Estimates, from a fitted model

# room-temperature ML-estimated bulk modulus for NiGe(OK)₆
value = '30.2 GPa'